Machine-learning estimates, not calculations

[ML-estimated hybrid DFT (HSE06)] α-Al2O3 (space group R-3c), La on Al's site next to S on O's site: pair binding energy (isolated defects minus complex) for (La_{Al}–S_{O})•••• formed from La_{Al}• + S_{O}••• = 1.87 eV
[ML-predicted hybrid DFT (HSE06)] monoclinic zirconium(IV) oxide (space group P2₁/c, monoclinic), nitrogen–sodium defect pair (NO–NaZr) (remark: shallow levels aren't counted): (0/1−) charge transition level above the VBM = 2.32 eV
[ML-hybrid DFT (HSE06)] 2H-aluminium nitride, molybdenum–vacancy defect pair (MoAl–VAl) (remark: shallow levels aren't counted): (1−/2−) charge transition level above the VBM = 3.3 eV
[ML-hybrid DFT (HSE06)] diamond-cubic germanium (space group Fd3̄m, cubic), palladium–fluorine defect pair (Pd_{Ge}–Fᵢ): pair binding energy (isolated defects minus complex) for (Pd_{Ge}–Fᵢ)′′ formed from Pd_{Ge}′ + Fᵢ′ = 0.17 eV
[surrogate hybrid DFT (HSE06)] hexagonal gallium mononitride, carbon–copper defect pair (CN–CuGa) (remark: shallow levels aren't counted): (4+/3+) charge transition level above the VBM = 0.22 eV
[surrogate hybrid DFT (HSE06)] 4H-carborundum, bismuth–oxygen defect pair (Bi_{C}–Oᵢ) (remark: shallow levels aren't counted): (2+/1+) charge transition level above the VBM = 0.25 eV
[surrogate hybrid DFT (HSE06)] ordered Hf₀.₅Zr₀.₅O₂ (space group Pc, monoclinic), silver–vacancy defect pair (AgHf–VO), alloy with ordered site occupancy: pair binding energy (isolated defects minus complex) for Fermi level at the host's own trapped hole's level = 0.96 eV
[surrogate hybrid DFT (HSE06)] argutite (germanium(IV) oxide), fluorine–sulfur defect pair (FO–SO) (remark: shallow levels aren't counted): (3+/1+) charge transition level above the VBM = 0.52 eV
[surrogate hybrid DFT (HSE06)] cuprite (red copper oxide), silver–tellurium defect pair (AgCu–TeO): pair binding energy (isolated defects minus complex) for neutral pair from neutral constituents = 0.13 eV
[surrogate hybrid DFT (HSE06)] YOF (space group R-3m), Mn migration by the interstitial mechanism, rhombohedral, charge +1: migration barrier = 2 eV
[estimated hybrid DFT (HSE06)] cubic gallium monophosphide, indium–sodium defect pair (InGa–NaGa): pair binding energy (isolated defects minus complex) for E_F at the CBM = -0.03 eV
[estimated hybrid DFT (HSE06)] boron nitride (space group F4̄3m, cubic), tungsten–fluorine defect pair (W_{B}–Fᵢ) (remark: shallow levels aren't counted): (2+/1+) charge transition level below the CBM = 3.45 eV